# A fitted model's guesses for known or invented materials

At the ML-r2SCAN+rVV10 level, La₂O₃(0001) with a Pd(001) overlayer (remark: this method failed a lab check) shows a work of adhesion (at most twice the metal's surface energy) of 1.37 J/m².

According to ML-r2SCAN+rVV10, RuB₂(210) with a Pd(111) overlayer (remark: this method failed a lab check) has a work of adhesion (at most twice the metal's surface energy) of 3.70 J/m².

At the ML-r2SCAN+rVV10 level, TiN(001) on MoO2(−101) (tugarinovite structure) (remark: this method failed a lab check) shows a work of adhesion (at most twice the metal's surface energy) of 1.60 J/m².

According to ML-r2SCAN+rVV10, C54-type TiSi₂(001) with a W(110) overlayer (remark: this method failed a lab check) has a work of adhesion (at most twice the metal's surface energy) of 4.96 J/m².

According to ML-r2SCAN+rVV10, CaTiO₃(100) with a Pd(111) overlayer (remark: this method failed a lab check) has a work of adhesion (at most twice the metal's surface energy) of 1.08 J/m².

According to ML-r2SCAN+rVV10, CoAl(110) on B-ended AlB2(10−14) (aluminium diboride structure) (remark: this method failed a lab check) has a work of adhesion (at most twice the metal's surface energy) of 3.30 J/m².

According to ML-r2SCAN+rVV10, Ta-terminated tungsten carbide-type TaN(0001) with a Nb(110) overlayer (remark: this method failed a lab check) has a work of adhesion (at most twice the metal's surface energy) of 5.1 J/m².

According to ML-r2SCAN+rVV10, layered boron nitride-type BN(0001) with a Bi(0001) overlayer (remark: this method failed a lab check) has a work of adhesion (at most twice the metal's surface energy) of 0.264 J/m².

According to ML-r2SCAN+rVV10, PtSi(111) with an In(101) overlayer (remark: this method failed a lab check) has a work of adhesion (at most twice the metal's surface energy) of 1.01 J/m².

According to ML-r2SCAN+rVV10, ScPO₄(100) with a Ta(110) overlayer (remark: this method failed a lab check) has a work of adhesion (at most twice the metal's surface energy) of 1.20 J/m².

At the ML-r2SCAN+rVV10 level, W₂C(111) with a Ni(111) overlayer (remark: this method failed a lab check) shows a work of adhesion (at most twice the metal's surface energy) of 3.91 J/m².

According to ML-r2SCAN+rVV10, WSi₂(101) with an Ir(111) overlayer (remark: this method failed a lab check) has a work of adhesion (at most twice the metal's surface energy) of 4.48 J/m².

At the ML-r2SCAN+rVV10 level, La-terminated La₂SiO₅(010) with a V(110) overlayer (remark: this method failed a lab check) shows a work of adhesion (at most twice the metal's surface energy) of 1.70 J/m².

At the ML-r2SCAN+rVV10 level, ZnTiO₃(0001) with a Pd(001) overlayer (remark: this method failed a lab check) shows a work of adhesion (at most twice the metal's surface energy) of 1.32 J/m².

At the ML-r2SCAN+rVV10 level, Pb(001) on HfC(110) (rock salt structure) (remark: this method failed a lab check) shows a work of adhesion (at most twice the metal's surface energy) of 0.93 J/m².

At the ML-r2SCAN+rVV10 level, PbF₂(110) with an AgMg(110) overlayer (remark: this method failed a lab check) shows a work of adhesion (at most twice the metal's surface energy) of 0.77 J/m².

According to ML-r2SCAN+rVV10, SrMoO₄(001) with an Au(001) overlayer (remark: this method failed a lab check) has a work of adhesion (at most twice the metal's surface energy) of 0.52 J/m².

At the ML-r2SCAN+rVV10 level, YAlO₃(100) with a Pb(111) overlayer (remark: this method failed a lab check) shows a work of adhesion (at most twice the metal's surface energy) of 0.57 J/m².

At the ML-r2SCAN+rVV10 level, K(110) on MoSi-ended Mo5Si3(110) (W5Si3 structure) (remark: this method failed a lab check) shows a work of adhesion (at most twice the metal's surface energy) of 0.267 J/m².

According to ML-r2SCAN+rVV10, ThO₂(111) with a CuAu(101) overlayer (remark: this method failed a lab check) has a work of adhesion (at most twice the metal's surface energy) of 0.87 J/m².

At the ML-r2SCAN+rVV10 level, SnO₂(100) with a Mg(0001) overlayer (remark: this method failed a lab check) shows a work of adhesion (at most twice the metal's surface energy) of 1.55 J/m².

According to ML-r2SCAN+rVV10, corundum-type Al₂O₃(112̄0) with a Rh(001) overlayer (remark: this method failed a lab check) has a work of adhesion (at most twice the metal's surface energy) of 1.77 J/m².

At the ML-r2SCAN+rVV10 level, SnO₂(100) with a Ni(001) overlayer (remark: this method failed a lab check) shows a work of adhesion (at most twice the metal's surface energy) of 2.18 J/m².

At the ML-r2SCAN+rVV10 level, ZnWO₄(010) with a Cr(110) overlayer (remark: this method failed a lab check) shows a work of adhesion (at most twice the metal's surface energy) of 1.82 J/m².